Machine-learning estimates, not calculations

compound  system  theory  remark  transition level above valence band (+3/+2) [eV]
polar orthorhombic HfO2  1NN complex of the C-on-Hf substitution with one Lu atom in place of a host Hf atom  ML-HSE06  shallow levels aren't counted  0.36